# Predictions of a model fitted to DFT for real and hypothetical materials (not first-principles results)

With ML-r²SCAN+rVV10, we obtain for glassy In₀.₁₁Ge₀.₃₃Se₀.₅₆ (remark: a learned potential made the glass) a formation energy of -0.3 eV/atom.